Machine-learning estimates, not calculations

At the ML-estimated HSE06 hybrid DFT level, La on Hf's site next to interstitial Ni in monoclinic HfO2 (space group P21/c) (remark: shallow levels aren't counted) shows a (-/2-) level relative to the valence band maximum of 5.49 eV.

At the ML-predicted HSE06 hybrid DFT level, a nickel–germanium defect pair (Niᵢ–Ge_Si) in 4H-silicon carbide (space group #186) (remark: shallow levels aren't counted) shows a (+/0) level relative to the valence band maximum of 1.03 eV.